ML-r²SCAN+rVV10 predicts that orthorhombic ordered Hg$_{0.2}$Cd$_{0.8}$Se$_{0.8}$S$_{0.2}$ (Imm2) has a gap slope with pressure of 37 meV/GPa.
ML-r²SCAN predicts that cubic AsCo$_{2}$Ge (Fm$\bar{3}$m) has a size of the spin polarisation at Fermi level of 51.1 %.
ML-r²SCAN+U and HSE06 gives rhombohedral B$_{4}$Cr$_{3}$O$_{12}$Tb (R32) a largest longitudinal d of 5.3 pC/N.
ML-r²SCAN with HSE06 band edges gives a nitrogen-on-oxygen substitution in trigonal Al$_{3}$Ge$_{2}$O$_{14}$Sr$_{3}$Ta (P321) (remark: further charges may be stable) a transition level below conduction band (0/-1) of 3.45 eV.
ML-r²SCAN gives orthorhombic BNi$_{2}$Pd (Cmcm) a hydrostatic bulk modulus of 225 GPa.
ML-r²SCAN gives hexagonal In$_{3}$Sn$_{3}$Y$_{10}$ (P$\bar{6}$2m) a resistivity times mean free path of 74 ×10⁻¹⁶ Ω m².
ML-r²SCAN gives trigonal CIn$_{2}$ (P3m1) a cohesive energy of 4.04 eV/atom.
ML-r²SCAN + SOC predicts that triclinic As$_{2}$Ca$_{2}$O$_{7}$ (P$\bar{1}$) has a conduction spin splitting coefficient α of 0.0000 eV Å.
ML-r²SCAN predicts that rhombohedral GaIn$_{2}$Sr$_{4}$ (R$\bar{3}$m) (remark: probably metallic, and in good metals electrons carry most of the heat) has a minimum lattice thermal conductivity of 0.354 W/(m K).
ML-r²SCAN+rVV10 with HSE06 band edges gives a europium-on-antimony substitution in orthorhombic InS$_{3}$Sb (Pnma) (growth conditions giving the lowest defect formation energy) (remark: further charges may be stable) a formation energy with Fermi level at valence band top (charge -1) of 1.71 eV.
ML-r²SCAN gives orthorhombic Nb$_{2}$Ni (Cmcm) a width of hyperbolic range of 0.000 eV.
ML-r²SCAN predicts that trigonal B$_{2}$BaO$_{8}$Si$_{2}$ (P$\bar{3}$) has a hole Frohlich coupling of 9.2.
ML-r²SCAN with HSE06's shift predicts that amorphous 81ZrO$_{2}$–19Al$_{2}$O$_{3}$ (mol%) (remark: a learned potential made the glass; this method failed a lab check) has a refractive index at 633 nm of 2.064.
ML-r²SCAN predicts that tetragonal CoLa$_{2}$MgSn (P4/mmm) has an elastic constant (C11) of 92 GPa.
ML-r²SCAN predicts that CoNi4Zn7 (P-1) has a states at the Fermi level of 0.395 per eV per atom.
ML-r²SCAN+U gives trigonal Ba$_{3}$Nb$_{2}$NiO$_{9}$ (P$\bar{3}$m1) (at a temperature of 300 K) a median speed (heat carriers) of 3.01 km/s.